A fitted model's guesses for possibly hypothetical materials.

Calculations on the TiS₂/1L-TiS₃ contact with ML-r2SCAN+rVV10 with HSE06 band edges (remark: this method failed a lab check) yield an electron barrier height of 0.88 eV. Calculations on monolayer SnO on AuAl2(111) with ML-r2SCAN+rVV10 with HSE06 band edges (remark: this method failed a lab check) yield an electron barrier height of 1.62 eV. Calculations on the VN(100)/1L-SnS contact with ML-r2SCAN+rVV10 with HSE06 band edges (remark: this method failed a lab check) yield an electron barrier height of 0.60 eV. Calculations on the Y(10-10)/1L-WSSe (S side down) contact with ML-r2SCAN+rVV10 with HSE06 band edges (remark: this method failed a lab check) yield an electron barrier height of 0.76 eV.